Machine-learning estimates, not calculations

{"formula": "monoclinic HfO₂", "case": "Sc-N pair (Sc_Hf–Nᵢ)", "xc": "estimated HSE06", "remark": "shallow levels aren't counted", "ε(4-/2-) − E_v [eV]": 3.94}
{"formula": "ZnO", "case": "Sn-Cu pair (Sn_Zn–Cuᵢ)", "xc": "ML-HSE06", "remark": "shallow levels aren't counted", "ε(3+/4+) − E_v [eV]": 0.11}
{"formula": "theta-Al2O3", "sg": "C2/m", "case": "C on O's site next to Ge on Al's site", "xc": "surrogate HSE06", "remark": "shallow levels aren't counted", "ε(3+/4+) − E_v [eV]": 0.87}